Estimates, from a fitted model

For each compound: ML-estimated refraction index; ML-estimated static permittivity; ML-estimated enthalpy of formation ΔH_f [eV/atom]
NaNiBr3: 1.88 6.4 -1.13
La2SiO4(CO3): 1.82 12.0 -3.19
Sn2SeCl2: 2.85 32.6 -0.83
EuMnBi2ClO6: 2.32 19.3 -2.03
K6Mg2MoC4O16: 1.64 7.0 -2.13
KCa0.97Tm0.03Br3: 1.66 7.2 -2.27
Pb0.26Ba0.74ClF: 1.75 10.9 -3.15
Cd0.151Zn0.8559Te0.945Sb0.049: 2.83 10.6 -0.56
TlInO2: 2.47 23.9 -1.37
NiBrF: 1.90 5.1 -1.42
Te0.95S0.05: 4.87 40.9 -0.01
LiAl3H10: 1.87 10.0 -0.10
Sr3In2H12O12: 1.66 9.9 -1.68
Al2CuC2: 3.03 15.4 -0.08
CsTiInS4: 2.24 11.2 -1.27
K4Hf2Ge3O12: 1.74 10.6 -2.62